Estimates from a network trained on simulations for known or invented materials (not first-principles results):

ML-r²SCAN run on Al2SnTe (I-42d) (remark: without LO-TO splitting) finished: ω_max(Γ) = 345 cm-1
ML-r²SCAN run on tetragonal sodium tantalate (P4/mbm) (remark: without LO-TO splitting) finished: ω_max(Γ) = 902 cm-1
ML-r²SCAN run on tetragonal BaZr4O4 (I4/mcm) (remark: without LO-TO splitting) finished: ω_max(Γ) = 543 cm-1
ML-r²SCAN run on orthorhombic NaLiSrF4 (Pnma) (remark: without LO-TO splitting) finished: ω_max(Γ) = 517 cm-1
ML-r2SCAN+rVV10 run on orthorhombic YScFe2Se6 (Ibam) (remark: without LO-TO splitting) finished: ω_max(Γ) = 303 cm-1
ML-r²SCAN run on Be4B6O13 (I-43m) (remark: without LO-TO splitting) finished: ω_max(Γ) = 1171 cm-1
ML-r²SCAN run on Li3P6N11 (P4132) (remark: without LO-TO splitting) finished: ω_max(Γ) = 1269 cm-1
ML-r2SCAN+U run on triclinic FeO(OH)·H2O (P1) (remark: without LO-TO splitting) finished: ω_max(Γ) = 3700 cm-1
ML-r²SCAN run on tetragonal Li4OBr2 (I4/mmm) (remark: without LO-TO splitting) finished: ω_max(Γ) = 554 cm-1
ML-r²SCAN run on eulytine (bismuth orthosilicate) (remark: without LO-TO splitting) finished: ω_max(Γ) = 979 cm-1
ML-r2SCANh run on monoclinic NaHf6(CN2)2F21 (Cm) (remark: without LO-TO splitting) finished: ω_max(Γ) = 2262 cm-1
ML-r²SCAN run on ZnNiGe (Pnma) (remark: without LO-TO splitting) finished: ω_max(Γ) = 270 cm-1